Output of a DFT surrogate (not simulated directly).

At the ML model of the study of adsorption in HSE06+D4 (starting from r2SCAN+rVV10's structures) level, a (100) slab of Ba2UBe2As4 (C2/m) shows an adsorption energy of H by HSE06+D4 of -0.19 eV.
At the ML model of the study of adsorption in HSE06 (starting from r2SCAN's structures) level, the (001) surface of BaCo6As4 (I4/mmm) shows an adsorption energy of N by HSE06 of 0.84 eV.
According to an ML model of the study of adsorption in HSE06 (starting from r2SCAN's structures), a (111) slab of Zr6Ga7Si16 (Fm-3m) has an adsorption energy of O by HSE06 of -1.06 eV.
At the ML-r2SCAN level, a (301) slab of NbB3 (C2/c) shows an adsorption energy of S by r2SCAN of -1.97 eV.
At the ML model of the study of adsorption in HSE06 (starting from r2SCAN's structures) level, a (0001) slab of platinum diselenide (P-3m1) shows an adsorption energy of H by HSE06 of 0.92 eV.
At the ML-r2SCAN level, a (10-1) slab of Cu3Rh2 (P21/m) shows an adsorption energy of H by r2SCAN of -0.61 eV.
At the ML-RPBE level, a (10-12) slab of TbMgSn (P63mc) shows an adsorption energy of C by RPBE of 2.31 eV.
According to an ML model of the study of adsorption in HSE06+D4 (starting from r2SCAN's structures), a (110) slab of lithium indium telluride (I-42d) has an adsorption energy of H by HSE06+D4 of 0.85 eV.
At the ML model of the study of adsorption in HSE06 (starting from r2SCAN's structures) level, the (101) surface of Cu2Al2Te3S (C2) shows an adsorption energy of CO by HSE06 of -0.61 eV.
According to ML-RPBE, a (11-21) slab of NdPtPu (P-62m) has an adsorption energy of C by RPBE of 2.11 eV.
According to ML-RPBE, a (10-10) slab of Zr3GeN2 (P63/mmc) has an adsorption energy of CH3 by RPBE of 0.43 eV.
According to an ML model of the study of adsorption in HSE06 (starting from r2SCAN+rVV10's structures), a (100) slab of GeSbSe (C2/m) has an adsorption energy of CO by HSE06 of 0.05 eV.